Predictions of a model fitted to DFT for known or invented materials (not calculations).

When Si3B2PbSe10 in P-1 is calculated with ML-r2SCAN meta-GGA, the estimated band gap is 2.21 eV.
When GeSbO₃(VO₄) in P-1 is calculated with ML-r2SCAN+rVV10, the estimated band gap is 2.64 eV.
When Rb2AgAsCl6 in Fm-3m is calculated with ML-r2SCAN+rVV10, the estimated band gap is 1.37 eV.
We ran ML-DFT (PBEsol) on Sc₆ZnBi₂ in P-62m and found that its estimated band gap is 0.00 eV.
When PtSi₃O₈ in P2₁/c is calculated with ML-r2SCAN meta-GGA, the estimated band gap is 2.29 eV.
When Am2CoGaO6 in R-3 is calculated with ML-r2SCAN+rVV10, the estimated band gap is 0.20 eV.
We ran ML-r2SCAN+rVV10 on Sr7Zr4O15 in I4/mmm and found that its estimated band gap is 3.73 eV.
We ran ML-r2SCAN+rVV10 on Cs₂CaGeBr₆ in Fm-3m and found that its estimated band gap is 3.58 eV.